Machine-learning estimates, not calculations

P63/mmc RhTe(10-11) on P-3m1 Nd2O3(01-11) / ML-r2SCAN+rVV10 (remark: this method failed a lab check: work of separation) / W_sep: 1.2 J m-2